{"formula": "interface of Al0.5625Ga0.4375As0.25Sb0.75 with GaPSb (75% Sb) (substrate: Al0.5625Ga0.4375Sb(110))", "xc": "ML-HSE06 + SOC", "remark": "this method failed a lab check", "VBO (Al0.5625Ga0.4375As0.25Sb0.75 − GaP0.25Sb0.75) [eV]": -0.24}
{"formula": "ZrNb5C5", "sg": "C2/m", "case": "(010) surface", "xc": "ML-PBEsol", "electron work function [eV]": 3.73}
{"formula": "amorphous As24Ge33Ga8S35", "xc": "an ML model of a learned potential", "mass density [g/cm³]": 4.00}
{"formula": "Ag3H8PdC18Br4O6", "sg": "P-1, #2", "xc": "ML-r²SCAN+rVV10", "hole effective mass [m₀]": 4.0}
{"formula": "Sc3Cu7Te18 (001) surface", "sg": "Imm2, #44", "xc": "ML-BEEF-vdW, on RPBE's structures", "H adsorption energy (BEEF-vdW) [eV]": 0.21}
{"formula": "HoSbTe3", "sg": "R-3m, #166", "case": "N on the Sb site", "xc": "an ML model of the study of a defect (r²SCAN+rVV10, against HSE06's band edges, with one trapped carrier's self-interaction removed)", "remark": "further charges may be stable", "defect formation energy at mid-gap under the most favorable growth conditions [eV]": 2.51}
{"formula": "bilayer MgTe", "xc": "ML-r²SCAN+rVV10", "remark": "this method failed a lab check", "work of separation [J m⁻²]": 0.231}
{"formula": "In0.875Al0.125P/Hg0.25Mg0.75Se on Hg0.25Mg0.75Se(001)", "xc": "ML-HSE06 + SOC", "remark": "this method failed a lab check", "VBO (In0.875Al0.125P − Hg0.25Mg0.75Se) [eV]": 0.72}
{"formula": "La5O (11-21) surface", "sg": "P3, #143", "xc": "ML-r2SCAN", "surface formation energy [J m⁻²]": 0.73}
{"formula": "CsPd14CuFeS2", "sg": "P1, #1", "xc": "ML-PBEsol", "K0 [GPa]": 81}
{"formula": "Si31P2Se31S32", "sg": "P1", "case": "(1-11) surface", "xc": "ML-r²SCAN+D4", "ionization potential [eV]": 5.60}
{"formula": "ClVO2", "sg": "R-3m", "xc": "ML-r²SCAN+U", "G [GPa]": 21.0}
{"formula": "Rb2CeSe3", "sg": "C2/m, #12", "case": "300 K", "xc": "ML-r²SCAN+rVV10", "phonon thermal conductivity of the isotopically pure crystal [W m-1 K-1]": 1.52}
{"formula": "Ge–As–Se glass (10 at.% Ge, 19 at.% As and 71 at.% Se)", "xc": "ML-r²SCAN+D3", "remark": "a learned potential made the glass", "energy of formation per atom [eV per atom]": -0.05}
{"formula": "grossite CaAl4O7(11-1)/cubic ZnSe(110)", "xc": "ML-r²SCAN+rVV10", "remark": "this method failed a lab check", "work of separation [J m⁻²]": 0.90}
{"formula": "Sr2SnO4 (strontium orthostannate)", "sg": "I4/mmm, #139", "case": "Ga on the Sn site", "xc": "ML-r²SCAN with HSE06 band edges", "remark": "further charges may be stable", "charge-state transition level (0/-) referenced to the VBM [eV]": 1.23}
{"formula": "bixbyite neodymium(III) oxide", "case": "O monovacancy", "xc": "ML-DD-RSH-CAM", "remark": "further charges may be stable; 4f levels left out", "charge-state transition level (+/0) referenced to the VBM [eV]": 5.03}
{"formula": "Rb2Mo3O10 (rubidium trimolybdate)", "sg": "C2/c, #15", "xc": "ML-r²SCANh", "remark": "without LO-TO splitting", "top zone-centre optical mode [1/cm]": 994}
{"formula": "amorphous Zn49Si23W20Ge8 oxide", "xc": "ML-r²SCAN+rVV10", "remark": "a learned potential made the glass", "mass density [g/cm³]": 4.94}
{"formula": "TiPt5Si", "sg": "I4/mmm", "xc": "ML-r2SCAN", "ΔEf [eV per atom]": -0.87}
{"formula": "Cs2Ag2NiS4", "sg": "Pbam", "case": "(010) surface", "xc": "ML-r2SCAN", "surface formation energy [J m⁻²]": 0.23}
{"formula": "AlTaO4 (aluminium tantalate)", "sg": "I41md, #109", "xc": "ML-r2SCAN", "estimated band gap Eg [eV]": 3.12}
{"formula": "amorphous Si38Al28La21Y13 oxide", "xc": "ML-HSE06", "remark": "a learned potential made the glass", "estimated Eg (with band tails) [eV]": 5.66}
{"formula": "Pr2Zn6Si6As9P13", "sg": "P-3, #147", "case": "temperature: 300", "xc": "ML-r2SCAN", "Tr(κL)/3 of the isotopically pure material at 300 K (BTE, r2SCAN functional) [W m-1 K-1]": 3.4}